Typical value at room temperature, ML-estimated total thermal conductivity of CuCr0.95Sn1.05Te4: 1.63 W/mK

Typical value at room temperature, ML-estimated total thermal conductivity of LiY0.99Er0.01F4: 6.1 W/mK

Typical value at room temperature, ML-estimated total thermal conductivity of KBi0.5As0.5S2: 0.70 W/mK

Typical value at room temperature, ML-estimated total thermal conductivity of AlSbP2Pb2O11: 1.07 W/mK